A machine-learned model estimated all of the following values to approximate the stated functional; they are not calculations or measurements. Some random noise has been added.

The ML-estimated HSE06 data give the neutral complex binding energy for In substituting for Ge paired with the N_i defect at nearest-neighbour distance in SiGe (F-43m) as about 0.8 eV.
For a system consisting of Fe at an interstitial site and Pt at a site normally held by Ge on neighbouring sites in SiGe (remark: all defects neutral), the ML-estimated HSE06 defect-defect binding energy is 1.40 eV.
Within ML-estimated HSE06, the pair stabilization energy (energy saved by combining two neutral defects into a neutral complex) for a defect pair in crystalline InGaZnO4, with Ga and Zn ordered in rows with the Ta_In substitutional defect next to one As atom in place of a host O atom comes to about 1.8 eV.
The relaxed adhesion energy (work per area to split the interface, minimized over which surface keeps the impurity) that ML-estimated r2SCAN assigns to a layer of Ti(0001) on a substrate of rhombohedral trifluoride-type AlF3(01-12) with an amount of Zr equivalent to 0.55 ML sandwiched between them (remark: not checked against measurements) is 0.67 J/m².
